Surrogate-model predictions.

* In$_{2}$AsP(110) with a V$_{3}$Rh overlayer: ML-r²SCAN interface energy 0.74 J/m²
* MgCdTe2 (R3m), Mg migration by the interstitial mechanism, charge: 2, path: the easiest: ML-HSE06 on a learned potential's paths migration barrier 0.69 eV
* amorphous 48.1Ga$_{2}$O$_{3}$-51.9SnO$_{2}$ (mol%): ML-r²SCAN+rVV10 (remark: a learned potential made the glass) Young's modulus 129 GPa
* Ni4B2S6O25 (P-3): ML-r²SCAN+U hole mass 12.9 m_e
* amorphous Al$_{0.7}$Si$_{0.3}$O$_{1.2}$N$_{0.3}$/InGaAs$_{2}$ gate stack: ML-r²SCAN with hybrid band edges (remark: a learned potential made the glass; this method failed a lab check) electron barrier 3.28 eV
* silicon (Si) (Fd-3m, #227), point defect P$_{\mathrm{Si}}$: ML-HSE06 (remark: further charges may be stable) transition level above valence band (+1/0) 1.11 eV
* amorphous Sb29Ge15Te56: ML-r²SCAN+rVV10 (remark: a learned potential made the glass) formation energy 0.03 eV/atom
* amorphous 37Ta$_{2}$O$_{5}$-51.9SiO$_{2}$-11.1Sc$_{2}$O$_{3}$ (mol%): an ML model of a learned potential density 4.96 g/cm³
* NaCo4B4 (P42/n), neutral V_Co defect, cobalt-rich environment: ML-r²SCAN formation energy 2.18 eV
* hexagonal CuI(0001)A covered by CsCl-type LiTl(111): ML-r²SCAN+rVV10 (remark: this method failed a lab check) work of separation 0.85 J/m²
* rhombohedral Ca$_{2}$PI(10-14) covered by cubic CdSe(100): ML-r²SCAN+rVV10 (remark: this method failed a lab check) work of separation 0.81 J/m²
* NiThGe$_{3}$O$_{9}$ (R-3, #148), point defect V$_{\mathrm{O}}$[0], O-rich: ML-r²SCAN formation energy 4.94 eV
* 2L-ReAg$_{2}$Br$_{6}$: ML-r²SCAN+rVV10 (remark: this method failed a lab check) work of separation 0.241 J/m²
* Ce2NbAl4ZnAg3Mo8 (P-1): ML-r²SCAN plasma frequency 2.17 eV
* AlN(10-10) with a PdAs$_{2}$ overlayer: ML-r²SCAN interface energy 2.41 J/m²
* (1 1 1)-oriented MnCuAu$_{5}$ surface (P4/mmm, #123): ML-r²SCAN work function 4.74 eV
* RbSc$_{2}$Al$_{2}$Sn$_{2}$ (P1, #1): ML-r²SCAN plasma frequency 2.25 eV
* TiPdAu$_{2}$ (I4/mmm, #139): ML-r²SCAN plasma energy in r2SCAN 3.44 eV
* (1 0 2)-oriented FrCs$_{3}$Sb$_{2}$H$_{2}$ surface (P2$_{1}$/c, #14): ML-r²SCAN+rVV10 ionization energy 2.44 eV
* SbHgBa (R3m): ML-HSE06+D3 (remark: without LO-TO splitting) highest zone-center phonon 138 cm⁻¹
* (1 0 0)-oriented K$_{5}$In$_{3}$F$_{14}$ surface (P4/mnc, #128): ML-r²SCAN+rVV10 surface energy 0.47 J/m²
* K2GaGe2 (P21/c): ML-r²SCAN+rVV10 electron effective mass 0.79 electron masses
* amorphous Hf0.7Nb0.3O2.15 on monolayer MoS2: ML-r²SCAN with hybrid band edges (remark: a learned potential made the glass; this method failed a lab check) electron barrier 1.34 eV
* InCl2 (P-3m1): ML-HSE06+D3 predicted band gap 2.86 eV